Estimated by a model fitted to DFT

Formula	System	Theory	Remark	Ε(-1/-2) − E_V [eV]
ferroelectric orthorhombic HfO2	first-neighbour pair formed by Si substituting for O and a vacancy left by a missing O atom	ML-estimated HSE06	shallow levels aren't counted	4.69